Estimates, from a fitted model

Columns: ML-estimated melting point T_m [kelvins]; ML-estimated thermal conductivity [W/mK]
LuAl₈Co₄ 1595 21.2
SrSn₂PbO₆ 1808 2.35
Na₃NdBr₆ (space group Fm3̄m, No. 225) 847 0.65
Na₇Ge₂ 811 1.12
K₂Cl₃ 628 1.40
SrPtF6 815 1.12
PS4 488 2.89
YTi3 1661 10.3
NiH₂ 902 40.3
K₂MnCl₄ 845 1.32
Ti₁.₀₂C₀.₄₉N₀.₄₈Zn₀.₀₀₉Be₀.₀₀₁ 3077 37.0
Ni5In 1458 32.8
BaB₂ (space group C2/c, No. 15) 1854 14.2
CrAsSe4 913 2.11
Zn₂Au 912 99
Mg₂Ta₆Si₂C₅ 2414 18.2